At the ML-DFT (r2SCAN) level, Au6GaSn in R-3 shows a colour CIELAB (L*) of 87. At the ML-DFT (r2SCAN) level, ThBiSe in P4/nmm shows a colour CIELAB (L*) of 66. At the ML-DFT (r2SCAN) level, RhZnIn2 in P63/mmc shows a colour CIELAB (L*) of 77. According to ML-DFT (r2SCAN), Zr8Sc in I4/mmm has a colour CIELAB (L*) of 78. According to ML-DFT (r2SCAN), Y4Nb12Si5Pd3Ru4 in P4/mcc has a colour CIELAB (L*) of 79. According to ML-DFT (r2SCAN), Y3AsS2 in P-3m1 has a colour CIELAB (L*) of 48. At the ML-DFT (r2SCAN) level, AlAuPt2Si in I4mm shows a colour CIELAB (L*) of 79. According to ML-DFT (r2SCAN), Ba2RhPt3Sn4 in P-4m2 has a colour CIELAB (L*) of 80.